| crystal | theory | remark | hole barrier from the first layer into the second layer [eV] |
|---|---|---|---|
| NaTa$_{0.25}$Sb$_{0.75}$O$_{3}$/Na$_{0.5}$Ag$_{0.5}$TaO$_{3}$ interface on SrTiO$_{3}$(001) | an ML model of a dielectric-dependent hybrid with spin–orbit coupling | this method failed a lab check | -1.22 |
| LaAl$_{0.75}$Ga$_{0.25}$O$_{3}$/CaHf$_{0.5}$Sn$_{0.5}$O$_{3}$ interface on SrTiO$_{3}$(001) | an ML model of a dielectric-dependent hybrid with spin–orbit coupling | this method failed a lab check | 0.65 |
| β-Ga$_{2}$O$_{3}$/β-(Al$_{0.75}$In$_{0.25}$)$_{2}$O$_{3}$ interface on β-Al$_{0.75}$Ga$_{1.25}$O$_{3}$($\bar{2}$01) | an ML model of a dielectric-dependent hybrid with spin–orbit coupling | this method failed a lab check | -0.01 |
| SrSn$_{0.5}$Ti$_{0.5}$O$_{3}$/BaTi$_{0.5}$Ge$_{0.5}$O$_{3}$ interface on KTa$_{0.5}$Sb$_{0.5}$O$_{3}$(001) | an ML model of a dielectric-dependent hybrid with spin–orbit coupling | this method failed a lab check | -0.42 |
| PbHfO$_{3}$/Ba$_{0.5}$Ca$_{0.5}$ZrO$_{3}$ interface on Ba$_{0.5}$Pb$_{0.5}$SnO$_{3}$(001) | an ML model of a dielectric-dependent hybrid with spin–orbit coupling | this method failed a lab check | 1.17 |
| β-Al1.5In0.25Ga0.25O3/β-Al1.25In0.5Ga0.25O3 on β-Al1.25Ga0.75O3(−201) | an ML model of a dielectric-dependent hybrid with spin–orbit coupling | this method failed a lab check | -0.32 |
| Sr0.5Pb0.5TiO3/KTa0.5Nb0.5O3 on KTaO3(001) | an ML model of a dielectric-dependent hybrid with spin–orbit coupling | this method failed a lab check | 0.96 |
| SrSn0.75Ti0.25O3/PbZrO3 on BaSn0.5Ti0.5O3(001) | an ML model of a dielectric-dependent hybrid with spin–orbit coupling | this method failed a lab check | -1.20 |
| K0.5Na0.5TaO3/YAl0.5Sc0.5O3 on Ba0.5Ca0.5TiO3(001) | an ML model of a dielectric-dependent hybrid with spin–orbit coupling | this method failed a lab check | -0.09 |
| SrTiO3/KTa0.75Nb0.25O3 on SrTiO3(001) | an ML model of a dielectric-dependent hybrid with spin–orbit coupling | this method failed a lab check | 0.44 |
| La$_{0.5}$Bi$_{0.5}$LuO$_{3}$/YSc$_{0.5}$In$_{0.5}$O$_{3}$ interface on Sr$_{0.5}$Pb$_{0.5}$Zr$_{0.25}$Sn$_{0.75}$O$_{3}$(001) | an ML model of a dielectric-dependent hybrid with spin–orbit coupling | this method failed a lab check | 0.84 |
| β-Ga$_{2}$O$_{3}$/β-Al$_{1.25}$In$_{0.5}$Ga$_{0.25}$O$_{3}$ interface on β-AlIn$_{0.25}$Ga$_{0.75}$O$_{3}$(001) | an ML model of a dielectric-dependent hybrid with spin–orbit coupling | this method failed a lab check | 0.07 |
| AgNbO$_{3}$/AgTaO$_{3}$ interface on SrTiO$_{3}$(001) | an ML model of a dielectric-dependent hybrid with spin–orbit coupling | this method failed a lab check | 0.30 |
| KNbO$_{3}$/BaHf$_{0.25}$Ge$_{0.75}$O$_{3}$ interface on K$_{0.5}$Ag$_{0.5}$Ta$_{0.25}$Sb$_{0.75}$O$_{3}$(001) | an ML model of a dielectric-dependent hybrid with spin–orbit coupling | this method failed a lab check | 0.02 |
| SrSnO$_{3}$/Ca$_{0.5}$Pb$_{0.5}$Zr$_{0.5}$Hf$_{0.5}$O$_{3}$ interface on Ba$_{0.5}$Pb$_{0.5}$SnO$_{3}$(001) | an ML model of a dielectric-dependent hybrid with spin–orbit coupling | this method failed a lab check | -1.52 |
| K$_{0.5}$Na$_{0.5}$SbO$_{3}$/SrTiO$_{3}$ interface on SrTiO$_{3}$(001) | an ML model of a dielectric-dependent hybrid with spin–orbit coupling | this method failed a lab check | -0.99 |